Surrogate-model predictions

| Compound | Symmetry | Case | Theory | Pair binding energy (neutral pair from neutral constituents, > 0 is attractive) [eV] |
|---|---|---|---|---|
| alpha-Al$_2$O$_3$ | R$\bar{3}$c | $\mathrm{C_{Al}}$–$\mathrm{F_{i}}$ center | ML-predicted HSE06 hybrid DFT | 4.78 |
| 4H-CSi | P6$_3$mc | $\mathrm{Sb_{Si}}$–$\mathrm{Zn_{Si}}$ center | estimated HSE06 hybrid DFT | 3.19 |